Estimates from a network trained on simulations for known or invented materials (not first-principles results)

Task: estimate the ML-r2SCAN result for Zr4Mo3 in P6/mmm, hexagonal.
Answer: plasma frequency 4.0 eV

Q: What does ML-r2SCAN give for Ga4CuZn5 in P4/mmm, tetragonal?
A: The plasma frequency is 9.3 eV.

Q: What does ML-r2SCAN+rVV10 give for Nd8Sn3Te4Se in R-3m, rhombohedral?
A: The plasma frequency is 3.2 eV.

Task: estimate the ML-r2SCAN result for Ti3InSn2 in C2/c, monoclinic.
Answer: plasma frequency 2.2 eV